Surrogate-model predictions

Crystal  Functional  Remark  Work of separation [J/m²]
LuVO<sub>4</sub>(100) [I4<sub>1</sub>/amd]/Ag<sub>2</sub>GeS<sub>3</sub>(110) [Cmc2<sub>1</sub>] interface  estimated r2SCAN+rVV10  -  0.59
Pt<sub>3</sub>Ge<sub>2</sub>(100) [Pnma]/K<sub>2</sub>S(110) [Fm-3m] interface  estimated r2SCAN+rVV10  this method failed a lab check: work of separation  1.19
R-3m Sb(01-15) on Pm-3m TmAu(111)  estimated r2SCAN+rVV10  -  1.99
GeSe(001) [Pnma]/GdGaO<sub>3</sub>(001) [Pnma] interface  estimated r2SCAN+rVV10  -  0.62